A fitted model's guesses for possibly hypothetical materials (not calculations).

With ML-r2SCAN+rVV10, we obtain for K$_{2}$Bi$_{3}$Te$_{6}$Au$_{5}$ in C2/c an electron band mass of 0.29 m_e. Calculations on AgPd$_{2}$(001) in Pnma with ML-r2SCAN meta-GGA yield a workfunction of 4.79 eV.